According to an ML model of a dielectric-dependent hybrid+SOC, NaSbO3/SrSnO3 on NaSbO3(001) (remark: this method failed a lab check) has a ΔEc (SrSnO3 relative to NaSbO3) of 1.2 eV. According to an ML model of a dielectric-dependent hybrid+SOC, the KTa0.5Nb0.5O3/LaGa0.75In0.25O3 heterojunction grown on La0.5Bi0.5In0.5Y0.5O3(001) (remark: this method failed a lab check) has a ΔEc (LaGa0.75In0.25O3 relative to KTa0.5Nb0.5O3) of 1.8 eV. At the ML model of a dielectric-dependent hybrid+SOC level, β-Al0.5In0.25Ga1.25O3/β-In0.5Ga1.5O3 on β-Al0.5Ga1.5O3(010) (remark: this method failed a lab check) shows a ΔEc (β-In0.5Ga1.5O3 relative to β-Al0.5In0.25Ga1.25O3) of -0.7 eV. According to an ML model of a dielectric-dependent hybrid+SOC, LaGaO3/Sr0.5Pb0.5Zr0.25Ti0.75O3 on NaTaO3(001) (remark: this method failed a lab check) has a ΔEc (Sr0.5Pb0.5Zr0.25Ti0.75O3 relative to LaGaO3) of -2.2 eV. At the ML model of a dielectric-dependent hybrid+SOC level, the Ba0.5Ca0.5Zr0.5Hf0.5O3/Y0.5Bi0.5ScO3 heterojunction grown on BaTiO3(001) (remark: this method failed a lab check) shows a ΔEc (Y0.5Bi0.5ScO3 relative to Ba0.5Ca0.5Zr0.5Hf0.5O3) of -0.2 eV. At the ML model of a dielectric-dependent hybrid+SOC level, LaIn0.5Lu0.5O3/CaHf0.75Sn0.25O3 on LaScO3(001) (remark: this method failed a lab check) shows a ΔEc (CaHf0.75Sn0.25O3 relative to LaIn0.5Lu0.5O3) of -0.3 eV. At the ML model of a dielectric-dependent hybrid+SOC level, the β-(Al0.375Ga0.625)2O3/β-AlIn0.5Ga0.5O3 heterojunction grown on β-AlGaO3(−201) (remark: this method failed a lab check) shows a ΔEc (β-AlIn0.5Ga0.5O3 relative to β-Al0.75Ga1.25O3) of -0.4 eV. At the ML model of a dielectric-dependent hybrid+SOC level, the YScO3/BaSn0.25Ti0.75O3 heterojunction grown on SrTiO3(001) (remark: this method failed a lab check) shows a ΔEc (BaSn0.25Ti0.75O3 relative to YScO3) of -3.3 eV. According to an ML model of a dielectric-dependent hybrid+SOC, Ba0.5Sr0.5Sn0.5Ti0.5O3/SrTiO3 on KNbO3(001) (remark: this method failed a lab check) has a ΔEc (SrTiO3 relative to Ba0.5Sr0.5Sn0.5Ti0.5O3) of -1.2 eV. According to an ML model of a dielectric-dependent hybrid+SOC, YAl0.5Sc0.5O3/SrZrO3 on NdGaO3(001) (remark: this method failed a lab check) has a ΔEc (SrZrO3 relative to YAl0.5Sc0.5O3) of -1.4 eV. According to an ML model of a dielectric-dependent hybrid+SOC, the β-(In0.125Ga0.875)2O3/β-(Al0.375Ga0.625)2O3 heterojunction grown on β-AlIn0.5Ga0.5O3(010) (remark: this method failed a lab check) has a ΔEc (β-Al0.75Ga1.25O3 relative to β-In0.25Ga1.75O3) of 0.9 eV. According to an ML model of a dielectric-dependent hybrid+SOC, the K0.5Ag0.5TaO3/BaZr0.75Ge0.25O3 heterojunction grown on CaZrO3(001) (remark: this method failed a lab check) has a ΔEc (BaZr0.75Ge0.25O3 relative to K0.5Ag0.5TaO3) of 1.5 eV. At the ML model of a dielectric-dependent hybrid+SOC level, the β-(Al0.25Ga0.75)2O3/β-Al1.25In0.5Ga0.25O3 heterojunction grown on β-Ga2O3(001) (remark: this method failed a lab check) shows a ΔEc (β-Al1.25In0.5Ga0.25O3 relative to β-Al0.5Ga1.5O3) of 0.1 eV. At the ML model of a dielectric-dependent hybrid+SOC level, BaTiO3/SrHf0.25Sn0.75O3 on PbSnO3(001) (remark: this method failed a lab check) shows a ΔEc (SrHf0.25Sn0.75O3 relative to BaTiO3) of 1.3 eV. At the ML model of a dielectric-dependent hybrid+SOC level, the PbTiO3/Sr0.5Pb0.5SnO3 heterojunction grown on Ba0.5Sr0.5ZrO3(001) (remark: this method failed a lab check) shows a ΔEc (Sr0.5Pb0.5SnO3 relative to PbTiO3) of 0.2 eV. At the ML model of a dielectric-dependent hybrid+SOC level, the β-AlIn0.5Ga0.5O3/β-(Al0.375Ga0.625)2O3 heterojunction grown on β-In0.25Ga1.75O3(010) (remark: this method failed a lab check) shows a ΔEc (β-Al0.75Ga1.25O3 relative to β-AlIn0.5Ga0.5O3) of 0.6 eV.